- InAlN (25% In)/AlGaN (12.5% Al), strained to In<sub>0.0625</sub>Ga<sub>0.9375</sub>N (0001): ML-HSE06 with spin–orbit coupling (remark: this method failed a lab check) band offset CBM(second layer) − CBM(first layer) 0.0 eV
- copper(II) metasilicate (R-3, #148): ML-DFT-r2SCAN shear modulus 34 GPa